None of the values below was calculated or measured; each is a machine-learned estimate of what the named method would yield. Some random noise has been added.

Applied to the S_i defect at the Ge(001) face beneath a layer of Ti5Si3 (remark: an idealized interface), ML-r2SCAN gives the segregation energy (dopant energy at the best interface site minus that inside the semiconductor) as -2.2 eV.
For a single Au interstitial at the ZrH/Si(110) interface (remark: an idealized interface), the ML-r2SCAN interface segregation energy (referenced to the dopant inside the semiconductor, negative if the best interface site attracts it) is -3.5 eV.
Question: For substitutional Te at the plane of contact between CaGe (CrB type) and Si(001) (remark: an idealized interface), what is the interfacial segregation energy (energy at the preferred interface site, taking the semiconductor interior as zero) in ML-r2SCAN? Answer: about -3.02 eV.
Method: ML-HSE06; property: defect-pair binding energy (all species neutral, positive for attraction); structure: the nearest-neighbour pair of As substituting for Si and a single Ru atom replacing Si in SiGe, ordered as zinc blende (the real alloy is random); value: 1.49 eV.
ML-r2SCAN+rVV10 relaxed separation energy per unit area for the Na(110)/SnO(001) (litharge structure) boundary decorated with 3.5e14 atoms/cm² of C (remark: this method failed a lab check: a work of adhesion's change between two substrates): 0.34 J/m².
As for wurtzite GaN with one Ta atom in place of a host Ga atom sitting right next to H on the N sublattice, the binding energy (energy released when two neutral defects form a neutral pair) with ML-HSE06 comes out at 1.2 eV.
